Machine-learning estimates, not calculations

crystal & space group & system & method & remark & result \\
\hline
cubic Y2O3 & Ia-3, cubic & pair made of arsenic incorporated on the oxygen sublattice and sodium incorporated on the yttrium sublattice & surrogate HSE06 hybrid DFT & - & E_bind (energy cost of separating the pair) for As(O)³⁺ + Na(Y)²⁻ ⇌ (As(O)-Na(Y))⁺ 3.01 eV \\
4H-SiC & P63mc & Cl on C's site next to interstitial Mn & estimated HSE06 hybrid DFT & - & E_bind (energy cost of separating the pair) for Cl(C)⁻ + Mn(i)⁰ ⇌ (Cl(C)-Mn(i))⁻ 1.37 eV \\
monoclinic HfO2 & P21/c & Al on Hf's site next to I on O's site & ML-estimated HSE06 hybrid DFT & - & E_bind (energy cost of separating the pair) for Fermi energy at mid-gap 2.04 eV \\
alpha-SnO & - & pair made of titanium incorporated on the tin sublattice and carbon in an interstitial position & estimated HSE06 hybrid DFT & - & E_bind (energy cost of separating the pair) for Ti(Sn)⁰ + C(i)⁰ ⇌ (Ti(Sn)-C(i))⁰ 0.42 eV \\
GaN & - & pair made of strontium incorporated on the gallium sublattice and a nitrogen vacancy defect & ML-predicted HSE06 hybrid DFT & shallow levels aren't counted & (0/2+) defect level above the top of the valence band 1.04 eV \\
CaF2 & Fm-3m & Ga on Ca's site next to Se on F's site & estimated HSE06 hybrid DFT & - & E_bind (energy cost of separating the pair) for neutral pair from neutral constituents 5.2 eV \\
bixbyite In2O3 & - & pair made of chlorine incorporated on the oxygen sublattice and magnesium incorporated on the indium sublattice & ML-HSE06 hybrid DFT & - & E_bind (energy cost of separating the pair) for neutral pair from neutral constituents 2.7 eV \\
Si & - & pair made of a substitutional lutetium dopant and iron in an interstitial position & estimated HSE06 hybrid DFT & shallow levels aren't counted & (+/2+) defect level above the top of the valence band 0.01 eV \\
CdTe & - & pair made of lithium incorporated on the cadmium sublattice and magnesium incorporated on the cadmium sublattice & ML-HSE06 hybrid DFT & - & E_bind (energy cost of separating the pair) for Li(Cd)⁻ + Mg(Cd)⁰ ⇌ (Li(Cd)-Mg(Cd))⁻ 0.01 eV \\
α-quartz SiO2 & - & pair made of magnesium incorporated on the silicon sublattice and an oxygen interstitial & ML-estimated HSE06 hybrid DFT & shallow levels aren't counted & (0/+) defect level below the bottom of the conduction band 6.41 eV \\
zinc-blende GaP & F-43m & B on Ga's site next to Mg on Ga's site & estimated HSE06 hybrid DFT & - & E_bind (energy cost of separating the pair) for Fermi energy at mid-gap 0.09 eV \\
diamond (C) & - & pair made of a substitutional silicon dopant and beryllium in an interstitial position & ML-HSE06 hybrid DFT & - & E_bind (energy cost of separating the pair) for Si(C)⁰ + Be(i)⁺ ⇌ (Si(C)-Be(i))⁺ -0.11 eV \\